In place of calculations or measurements, all entries below give a machine-learned model's estimate of what the named method would yield. Some random noise has been added.

In the case of one S atom in an interstitial position attached to a monovacancy with three Te substituted in its first shell in diamond cubic Si (Fd-3m), the interstitial binding energy (relative to the existing neutral cluster and a distant neutral interstitial, positive if bound) from ML-HSE is 2.0 eV.
Checked the ML-HSE association energy for neutral defects (isolated defects minus complex) for B on Ge's site next to C on Ge's site in diamond-cubic Ge (Fd-3m) and got 0.0 eV.
With exchange and correlation described by ML-HSE, the binding energy Eb for neutral pair from neutral constituents (positive = bound) for substitutional Ca next to substitutional Se in diamond cubic Si (Fd-3m, No. 227) is 3.0 eV.
ML-HSE predicts the pairing energy (isolated defects minus complex) for neutral pair from neutral constituents for the La_Si–Ca_Si center in diamond cubic silicon to be about 2.4 eV.
As for the Pt–Mn complex (Pt_Ge–Mn_i) in Ge, the complex binding energy (neutral defects, positive = bound) with ML-HSE comes out at about 1.7 eV.
Note that the ML-HSE binding energy Eb for neutral pair from neutral constituents (> 0 is attractive) for interstitial Al next to interstitial B in diamond-cubic Ge (Fd-3m) is about 1.86 eV.
Going by ML-HSE, the sequential binding energy (energy with which the preformed neutral cluster holds one further neutral interstitial) for an interstitial Co atom added to the vacancy-dopant cluster S4V in diamond cubic Si should be 0.55 eV.
The complex binding energy (neutral defects, energy released on pairing) for a pair made of a tantalum substitutional on silicon and a barium substitutional on germanium in zinc-blende Si0.5Ge0.5 (ordered mixed crystal), according to ML-HSE, is 3.2 eV.
For the palladium–cadmium complex (PdGe–CdGe) in germanium, the ML-HSE binding energy of the complex for neutral defects (positive means attraction) is 0.6 eV.
In this work, the overall binding energy for the N2Si2V cluster in diamond-cubic Ge (Fd-3m) (remark: all defects neutral) at the ML-HSE level is 3.27 eV.
